crystal & theory & remark & result \\
\hline
GaAs$_{1-x}$P$_{x}$ (x = 0.75)/GaAs, coherently strained to (110)-oriented Ge & ML-HSE06 + spin-orbit coupling & this method failed a lab check & CBM of GaAs relative to GaAs$_{0.25}$P$_{0.75}$ -0.17 eV \\
In$_{0.3125}$Al$_{0.5}$Ga$_{0.1875}$As/InP, coherently strained to (110)-oriented InP & ML-HSE06 + spin-orbit coupling & this method failed a lab check & CBM of InP relative to In$_{0.3125}$Al$_{0.5}$Ga$_{0.1875}$As -0.17 eV \\
In$_{0.3125}$Al$_{0.6875}$As$_{0.3125}$P$_{0.6875}$/Hg$_{0.1875}$Zn$_{0.8125}$S$_{0.5}$Se$_{0.5}$, coherently strained to (001)-oriented In$_{0.1875}$Al$_{0.8125}$P & ML-HSE06 + spin-orbit coupling & this method failed a lab check & CBM of Hg$_{0.1875}$Zn$_{0.8125}$S$_{0.5}$Se$_{0.5}$ relative to In$_{0.3125}$Al$_{0.6875}$As$_{0.3125}$P$_{0.6875}$ -0.29 eV \\
GaAs/Hg0.4375Cd0.0625Mg0.5S0.4375Te0.5625 on GaSb(001) & ML-HSE06 + spin-orbit coupling & this method failed a lab check & CBM of Hg$_{0.4375}$Cd$_{0.0625}$Mg$_{0.5}$S$_{0.4375}$Te$_{0.5625}$ relative to GaAs 0.32 eV \\
GaSb/In$_{x}$Ga$_{1-x}$As (x = 0.625), coherently strained to (110)-oriented InP & ML-HSE06 + spin-orbit coupling & this method failed a lab check & CBM of In$_{0.625}$Ga$_{0.375}$As relative to GaSb -0.75 eV \\
GaAs$_{1-x}$Sb$_{x}$ (x = 0.6875)/Zn$_{x}$Cd$_{1-x}$S (x = 0.5625), coherently strained to (001)-oriented InP & ML-HSE06 + spin-orbit coupling & this method failed a lab check & CBM of Zn$_{0.5625}$Cd$_{0.4375}$S relative to GaAs$_{0.3125}$Sb$_{0.6875}$ -0.24 eV \\
In0.3125Al0.6875Sb/Hg0.5625Cd0.4375Te on CdTe(110) & ML-HSE06 + spin-orbit coupling & this method failed a lab check & CBM of Hg$_{0.5625}$Cd$_{0.4375}$Te relative to In$_{0.3125}$Al$_{0.6875}$Sb -0.76 eV \\
In$_{x}$Ga$_{1-x}$Sb (x = 0.6875)/Al$_{0.125}$Ga$_{0.875}$As$_{0.375}$Sb$_{0.625}$, coherently strained to (001)-oriented GaSb & ML-HSE06 + spin-orbit coupling & this method failed a lab check & CBM of Al$_{0.125}$Ga$_{0.875}$As$_{0.375}$Sb$_{0.625}$ relative to In$_{0.6875}$Ga$_{0.3125}$Sb -0.09 eV \\
In$_{x}$Ga$_{1-x}$As (x = 0.8125)/In$_{0.8125}$Ga$_{0.1875}$P$_{0.6875}$Sb$_{0.3125}$, coherently strained to (001)-oriented GaSb & ML-HSE06 + spin-orbit coupling & this method failed a lab check & CBM of In$_{0.8125}$Ga$_{0.1875}$P$_{0.6875}$Sb$_{0.3125}$ relative to In$_{0.8125}$Ga$_{0.1875}$As 0.42 eV \\
In0.8125Al0.1875Sb/In0.8125Ga0.1875Sb on CdTe(001) & ML-HSE06 + spin-orbit coupling & this method failed a lab check & CBM of In$_{0.8125}$Ga$_{0.1875}$Sb relative to In$_{0.8125}$Al$_{0.1875}$Sb -0.26 eV \\
In$_{0.5625}$Al$_{0.1875}$Ga$_{0.25}$P/Si$_{1-x}$Ge$_{x}$ (x = 0.6875), coherently strained to (001)-oriented Si$_{0.25}$Ge$_{0.75}$ & ML-HSE06 + spin-orbit coupling & this method failed a lab check & CBM of Si$_{0.3125}$Ge$_{0.6875}$ relative to In$_{0.5625}$Al$_{0.1875}$Ga$_{0.25}$P -0.22 eV \\
InAs0.9375Sb0.0625/Cd0.5Mg0.5S on AlAs0.25Sb0.75(001) & ML-HSE06 + spin-orbit coupling & this method failed a lab check & CBM of Cd$_{0.5}$Mg$_{0.5}$S relative to InAs$_{0.9375}$Sb$_{0.0625}$ 0.81 eV \\
InAs$_{1-x}$P$_{x}$ (x = 0.5)/InP$_{1-x}$Sb$_{x}$ (x = 0.1875), coherently strained to (001)-oriented In$_{0.75}$Al$_{0.25}$As & ML-HSE06 + spin-orbit coupling & this method failed a lab check & CBM of InP$_{0.8125}$Sb$_{0.1875}$ relative to InAs$_{0.5}$P$_{0.5}$ 0.14 eV \\
In$_{x}$Al$_{1-x}$As (x = 0.0625)/Cd$_{x}$Mg$_{1-x}$S (x = 0.4375), coherently strained to (001)-oriented In$_{0.625}$Al$_{0.375}$As & ML-HSE06 + spin-orbit coupling & this method failed a lab check & CBM of Cd$_{0.4375}$Mg$_{0.5625}$S relative to In$_{0.0625}$Al$_{0.9375}$As -0.23 eV \\
GaSb/Hg0.6875Mg0.3125Te on GaSb(001) & ML-HSE06 + spin-orbit coupling & this method failed a lab check & CBM of Hg$_{0.6875}$Mg$_{0.3125}$Te relative to GaSb -0.39 eV \\
GaAs$_{1-x}$P$_{x}$ (x = 0.1875)/In$_{0.5625}$Al$_{0.0625}$Ga$_{0.375}$P, coherently strained to (001)-oriented GaAs & ML-HSE06 + spin-orbit coupling & this method failed a lab check & CBM of In$_{0.5625}$Al$_{0.0625}$Ga$_{0.375}$P relative to GaAs$_{0.8125}$P$_{0.1875}$ 0.04 eV \\
Al0.8125Ga0.1875As/Zn0.25Mg0.75Se on GaAs0.375Sb0.625(001) & ML-HSE06 + spin-orbit coupling & this method failed a lab check & CBM of Zn$_{0.25}$Mg$_{0.75}$Se relative to Al$_{0.8125}$Ga$_{0.1875}$As 0.07 eV \\
Si$_{1-x}$Ge$_{x}$ (x = 0.28125)/AlAs$_{1-x}$P$_{x}$ (x = 0.5), coherently strained to (001)-oriented GaAs$_{0.5}$P$_{0.5}$ & ML-HSE06 + spin-orbit coupling & this method failed a lab check & CBM of AlAs$_{0.5}$P$_{0.5}$ relative to Si$_{0.71875}$Ge$_{0.28125}$ 0.06 eV \\
InAs$_{1-x}$P$_{x}$ (x = 0.875)/Hg$_{x}$Zn$_{1-x}$S (x = 0.3125), coherently strained to (110)-oriented GaAs & ML-HSE06 + spin-orbit coupling & this method failed a lab check & CBM of Hg$_{0.3125}$Zn$_{0.6875}$S relative to InAs$_{0.125}$P$_{0.875}$ -0.26 eV \\
In$_{0.125}$Al$_{0.8125}$Ga$_{0.0625}$As$_{0.6875}$P$_{0.3125}$/AlAs$_{1-x}$P$_{x}$ (x = 0.0625), coherently strained to (001)-oriented GaSb & ML-HSE06 + spin-orbit coupling & this method failed a lab check & CBM of AlAs$_{0.9375}$P$_{0.0625}$ relative to In$_{0.125}$Al$_{0.8125}$Ga$_{0.0625}$As$_{0.6875}$P$_{0.3125}$ 0.02 eV \\
In$_{0.0625}$Al$_{0.4375}$Ga$_{0.5}$As/AlAs$_{1-x}$Sb$_{x}$ (x = 0.0625), coherently strained to (001)-oriented GaAs & ML-HSE06 + spin-orbit coupling & this method failed a lab check & CBM of AlAs$_{0.9375}$Sb$_{0.0625}$ relative to In$_{0.0625}$Al$_{0.4375}$Ga$_{0.5}$As -0.26 eV \\
In$_{x}$Ga$_{1-x}$As (x = 0.1875)/Al$_{x}$Ga$_{1-x}$As (x = 0.6875), coherently strained to (001)-oriented GaAs & ML-HSE06 + spin-orbit coupling & this method failed a lab check & CBM of Al$_{0.6875}$Ga$_{0.3125}$As relative to In$_{0.1875}$Ga$_{0.8125}$As 0.46 eV \\
AlAs$_{1-x}$Sb$_{x}$ (x = 0.375)/In$_{x}$Ga$_{1-x}$As (x = 0.6875), coherently strained to (110)-oriented In$_{0.5625}$Al$_{0.4375}$P & ML-HSE06 + spin-orbit coupling & this method failed a lab check & CBM of In$_{0.6875}$Ga$_{0.3125}$As relative to AlAs$_{0.625}$Sb$_{0.375}$ -0.45 eV \\
In0.0625Al0.9375N/In0.1875Al0.8125N on AlN(10−10) & ML-HSE06 + spin-orbit coupling & this method failed a lab check & CBM of In$_{0.1875}$Al$_{0.8125}$N relative to In$_{0.0625}$Al$_{0.9375}$N -0.69 eV \\
InAs$_{1-x}$P$_{x}$ (x = 0.25)/InAs$_{1-x}$Sb$_{x}$ (x = 0.25), coherently strained to (001)-oriented Zn$_{0.25}$Cd$_{0.75}$Se & ML-HSE06 + spin-orbit coupling & this method failed a lab check & CBM of InAs$_{0.75}$Sb$_{0.25}$ relative to InAs$_{0.75}$P$_{0.25}$ -0.06 eV \\
Si0.59375Ge0.40625/Hg0.125Mg0.875S on GaAs(001) & ML-HSE06 + spin-orbit coupling & this method failed a lab check & CBM of Hg$_{0.125}$Mg$_{0.875}$S relative to Si$_{0.59375}$Ge$_{0.40625}$ 0.20 eV \\
Si$_{1-x}$Ge$_{x}$ (x = 0.34375)/Ge, coherently strained to (001)-oriented GaAs & ML-HSE06 + spin-orbit coupling & this method failed a lab check & CBM of Ge relative to Si$_{0.65625}$Ge$_{0.34375}$ 0.43 eV \\
AlSb/In$_{x}$Al$_{1-x}$As (x = 0.25), coherently strained to (001)-oriented AlAs$_{0.375}$Sb$_{0.625}$ & ML-HSE06 + spin-orbit coupling & this method failed a lab check & CBM of In$_{0.25}$Al$_{0.75}$As relative to AlSb -0.26 eV \\
Zn0.375Mg0.625S/In0.4375Al0.5625As on InP(001) & ML-HSE06 + spin-orbit coupling & this method failed a lab check & CBM of In$_{0.4375}$Al$_{0.5625}$As relative to Zn$_{0.375}$Mg$_{0.625}$S -0.24 eV \\
InAs/In$_{0.6875}$Al$_{0.125}$Ga$_{0.1875}$As$_{0.1875}$P$_{0.8125}$, coherently strained to (001)-oriented In$_{0.75}$Al$_{0.25}$As & ML-HSE06 + spin-orbit coupling & this method failed a lab check & CBM of In$_{0.6875}$Al$_{0.125}$Ga$_{0.1875}$As$_{0.1875}$P$_{0.8125}$ relative to InAs 0.57 eV \\
Mg$_{0.375}$Cd$_{0.125}$Zn$_{0.5}$O/In$_{0.0625}$Al$_{0.8125}$Ga$_{0.125}$N, coherently strained to (0001)-oriented ZnO & ML-HSE06 + spin-orbit coupling & this method failed a lab check & CBM of In$_{0.0625}$Al$_{0.8125}$Ga$_{0.125}$N relative to Mg$_{0.375}$Cd$_{0.125}$Zn$_{0.5}$O 0.96 eV \\
In$_{0.5625}$Al$_{0.25}$Ga$_{0.1875}$As/InP, coherently strained to (001)-oriented In$_{0.9375}$Ga$_{0.0625}$P & ML-HSE06 + spin-orbit coupling & this method failed a lab check & CBM of InP relative to In$_{0.5625}$Al$_{0.25}$Ga$_{0.1875}$As 0.07 eV \\